We used a machine-learned model to estimate what the named method would give for every value below; these are not calculations or measurements. Some random noise has been added.

In this work, the binding energy E$_{b}$ for neutral defects (positive = bound) for a complex of Cr substituting for Sn and vanadium substituting for Sn in rutile SnO$_{2}$ (P4$_{2}$/mnm, no. 136) at the ML-predicted HSE level is 1.75 eV.
In this work, the binding energy of the complex (> 0 is attractive) for neutral pair from neutral constituents for F on Ge's site next to interstitial Co in zinc-blende SiGe (F-43m, an ordered alloy) at the ML-predicted HSE level is about 2.55 eV.
The short answer is that the ML-predicted HSE binding energy of the complex for neutral pair from neutral constituents (positive = bound) for Ba on Hf's site next to C on Hf's site in HfO2 (Pca21) is about 1.44 eV.
In the ML-predicted r²SCAN description of an extra Cu atom between lattice sites at the interface between Mo and Ge (001) (remark: an idealized interface), the dopant segregation energy is -1.4 eV.
For one Nb atom in an interstitial position bound to a single SV defect in diamond cubic Si (remark: all defects neutral), the interstitial trapping energy expected from ML-predicted HSE is about 3.00 eV.
Checked the ML-predicted r²SCAN work of separation for Ir (111) bonded to Sr-ended SrHfO<sub>3</sub> (010) (orthorhombic perovskite type) with 0.80 ML of O in between (remark: not checked against measurements) and got about 0.8 J/m².
For reference, the ML-predicted r²SCAN segregation energy (final minus initial energy as the dopant leaves the semiconductor interior for the best interface site) for a substitutional As atom at the buried interface of Ir<sub>2</sub>Si-covered Si (111) (remark: an idealized interface) is about -1.40 eV.
Using ML-predicted r²SCAN, we find that the relaxed work of separation for a layer of Cr (110) on a substrate of Pb-ended PbTiO<sub>3</sub> (100) (tetragonal perovskite type) with P at an areal density of 13.3 nm^-2 sandwiched between them (remark: not checked against measurements) is about 0.1 J/m².
The ML-predicted r²SCAN relaxed work of separation (cost per unit area of detaching the film, with the impurity on the more favourable face) for the Sb (0001)-on-CoSi<sub>2</sub> (110) (fluorite type) interface carrying an amount of H equivalent to 1.14 ML (remark: not checked against measurements) is 0.6 J/m².
Going by ML-predicted r²SCAN, the best-site segregation energy (interface minus semiconductor interior) for Ca<sub>2</sub>N (relaxed from COD 2200084) on Si (111) with the In_Si substitutional defect at the interface (remark: an idealized interface) should be about -0.6 eV.
This section concerns Te on a host lattice site at the boundary between Ge (110) and a film of CaGe (remark: an idealized interface), whose bulk-to-interface transfer energy (dopant energy at the best interface site minus that in the semiconductor) in ML-predicted r²SCAN is -1.90 eV.
For CuZn (110) deposited over a sheet density of 7.3e14 H atoms per cm² on Ni<sub>2</sub>B (101) (CuAl2 type) (remark: this method has passed no lab check, and failed one on pairs that react), the work of adhesion (energy per area to part the interface into relaxed surfaces, leaving the impurity where the energy is lower) at the ML-predicted r2SCAN+rVV10 level of theory is 2.8 J/m².
For interstitial C attached to a vacant site bordered by two Sn in substitutional positions in diamond cubic Si (Fd-3m) (remark: all defects neutral), the interstitial trapping energy expected from ML-predicted HSE is about 5.1 eV.
The relaxed work of separation for V<sub>2</sub>C (110) (ζ-Fe2N type) covered first with an amount of C equivalent to 0.89 ML and then with Ag (001) (remark: not checked against measurements), according to ML-predicted r²SCAN, is about 0.72 J/m².
Property: relaxed separation work (lower of the values for leaving the impurity on the film or on the substrate); system: an interface holding 2.5 atoms/nm² of O between Cu (111) and TaSi<sub>2</sub> (0001) (C40 type) (remark: this method has passed no lab check, and failed one on pairs that react); ML-predicted r2SCAN+rVV10 value: about 2.44 J/m².
As for the Al (111)/HfC (110) (rock salt type) junction incorporating P at 1/3 monolayer coverage (remark: this method has passed no lab check, and failed one on pairs that react), the impurity-modified work of separation with ML-predicted r2SCAN+rVV10 comes out at 2.1 J/m².
For NbC (110) (rock salt type) covered first with F at 3/4 monolayer coverage and then with Cu (001) (remark: not checked against measurements), ML-predicted r²SCAN gives the work of separation (relaxed separated slabs minus the joined interface, per unit area, with the impurity on its preferred side) as 0.68 J/m².
The ML-predicted r²SCAN data give the segregation energy per dopant atom for the P_Si substitutional defect in the interfacial region of Sr/Si (001) (remark: an idealized interface) as -1.3 eV.
